Estimates from a network trained on simulations for possibly hypothetical materials (not calculations).

Crystal	Space group	Case	Theory	Remark	Result
Os3Ga2Sb5	I-43m	-	ML-hybrid DFT (HSE06)	-	predicted energy gap 0.90 eV
tetragonal La4Ni2O (103)	I4/mmm	-	ML-DFT (r2SCAN)	-	work function 2.51 eV
β-Lu2O3/β-Al0.5Ga1.5O3 on β-Al0.25In0.25Ga1.5O3(010)	-	-	an ML model of a dielectric-dependent hybrid + spin-orbit coupling	this method failed a lab check	valence band discontinuity ΔEv (positive if higher in β-Lu2O3) 0.40 eV
Zn2RhCu3	R-3m	(01-15) surface	ML-DFT (r2SCAN)	-	E_surf 1.54 J m⁻²
P4/mbm Hf3Si2(100) on P-3m1 SrMg2As2(0001)	-	-	ML-r2SCAN+rVV10	this method failed a lab check	W_sep 1.83 J m⁻²
ZrC (100)/ML MoS2	-	-	ML-r2SCAN+rVV10 with HSE06 band edges	this method failed a lab check	n-type SBH 0.17 eV
Cu (001)/Y2SiO5 (−111) stack	-	-	ML-r2SCAN+rVV10	this method failed a lab check	W_sep 1.08 J m⁻²
amorphous SiO2/HfO2 with a mixed-oxide dipole layer (50% Ce, 50% Gd)	-	-	ML-DFT (r2SCAN)	a learned potential made the glass; this method failed a lab check; the HfO2 is largely crystalline	threshold voltage shift ΔVth -0.475 V